# Predictions of a model fitted to DFT (not simulated directly)

| crystal | symmetry | theory | result |
|---|---|---|---|
| Ta3Y2Ge4 | P21/c | ML-DFT-r2SCAN | bulk elastic modulus 144 GPa |
| Ca2Hf2F10·H2O | Cmce | ML-r2SCAN+U | electron effective mass m* 5.2 m_e |